According to ML-r²SCAN, Er3SeGa3 in R3m has a rms Fermi velocity of 3.5 ×10⁵ m/s. At the ML-r2SCAN, against HSE06's band edges level, interstitial Ni in Ca2GeO4 in I4/mmm shows a defect's deepest level, from the nearer band edge of 2.3 eV. At the ML-r2SCAN+rVV10 level, P42/nmc ZrO2(100) on R-3m Sb2Te3(0001) shows a shortest distance across of 3.1 Å. At the ML-GW (G0W0@HSE06) level, orthorhombic AlPrSeS in I212121 (remark: 4f levels left out) shows an estimated band gap with spin-orbit coupling of 0.9 eV. At the ML-HSE06 level, CAs3O8 in C2/c shows an estimated band gap with spin-orbit coupling of 4.5 eV. At the ML-r2SCAN + spin-orbit coupling level, monoclinic Na(NH3)2I in C2/c shows a valence spin splitting coefficient α of 0.000 eV Å. At the ML-r2SCAN+rVV10 level, triclinic Tb10B2Ca15 in P-1 shows a lowest plasma frequency of 1.0 eV. At the ML-r2SCAN+U level, triclinic Sr5FeSi6O18 in P-1 shows a vibrational free energy (1000 K) of -189 meV/atom.